All results below come from a machine-learned surrogate that estimates what the named method would give; none is a calculation or measurement. Some random noise has been added.

If ML-r2SCAN+rVV10 is used for TiAl(101) deposited over zirconium impurities at 7.8e14 cm⁻² on TaN-terminated Ta2N(11-21) (remark: this method has passed no lab check, and failed one on pairs that react), the resulting work of adhesion (energy per area to part the interface into relaxed surfaces, leaving the impurity where the energy is lower) is 2.98 J/m2.
The table lists the ML-DFT (r2SCAN) bulk-to-interface segregation energy for the Cl_i defect placed at the Y-on-Si(001) interface (remark: an idealized interface) as about -6.46 eV.
The value we adopt for the ML-r2SCAN+rVV10 work of separation after relaxation of Sr-terminated SrHfO3(101) covered first with a sheet density of 1.2e15 boron atoms per cm² and then with Mo(110) (remark: this method failed a lab check: a work of adhesion's change between two substrates) is about 2.0 J/m2.
Result for germanium on the Si sublattice at the Si(001) face beneath a layer of Ta2AlC (remark: an idealized interface), ML-DFT (r2SCAN) level, dopant segregation energy (positive if the dopant prefers the semiconductor interior to every interface site): about 0.20 eV.
With the ML-hybrid DFT (HSE06) functional, the binding energy (positive if they attract) (between neutral defects) for vanadium in an interstitial position neighboring a substitutional arsenic dopant in Si works out to 0.28 eV.
The ML-DFT (r2SCAN) result for the segregation energy (final minus initial energy as the dopant leaves the semiconductor interior for the best interface site) of tin on the Ge sublattice at the junction of Pb and Ge(001) (remark: an idealized interface) is about -0.7 eV.
If ML-hybrid DFT (HSE06) is used for the complex formed when the fluorine interstitial joins a cluster of four Se substituted next to a vacancy in elemental silicon (Si) (remark: all defects neutral), the resulting interstitial trapping energy is 1.5 eV.
